K4Ca6Ag2Sn3Te12 (Fmm2) was studied in ML-hybrid DFT (HSE06), where its predicted bandgap energy equals 1.19 eV.
SnNbF6 (C2) was studied in ML-hybrid DFT (HSE06), where its electronic part of the relative permittivity (ε_el) equals 2.66.
Within ML-r2SCAN+rVV10, Ga9Ni8B9Br16N18 (P21/m) is found to have a CBM effective mass of 4.1 mₑ.
a Lu(0001)/Zr2Se(010) stack was studied in ML-r2SCAN+rVV10 (remark: this method failed a lab check), where its work of separation W_sep equals 2.73 J m⁻².
Within ML-DFT (r2SCAN), CuRuO3 (Imm2) is found to have a G of 69 GPa.
Within ML-DFT (r2SCAN), Dy6Y4H15N5 (P-1) is found to have an ε_∞ (r2SCAN) of 6.69.
Within ML-r2SCAN and r2SCAN+rVV10, SrOsBr6 (Pmma) is found to have a static relative permittivity of 7.5.
Y4SeS3 (Cmmm) was studied in ML-DFT (r2SCAN), where its intrinsic resistivity at 300 K equals 37.8 μΩ-cm.
Within ML-DFT (r2SCAN), Hf3Ge (P-62m) is found to have a bulk elastic modulus of 128 GPa.
Within ML-DFT (r2SCAN), the Cu_Mo + Mo_Cu antisite pair in CuMoN2 (P-6m2) (charge: 0) is found to have a formation energy of a close antisite pair of 4.37 eV.
Li4NiRuO6 (C2) was studied in ML-r2SCAN+U and HSE06, where its electronic part of the relative permittivity (ε_el) equals 5.59.
Nb6SI9 (R-3) was studied in ML-hybrid DFT (HSE06), where its predicted bandgap energy equals 0.86 eV.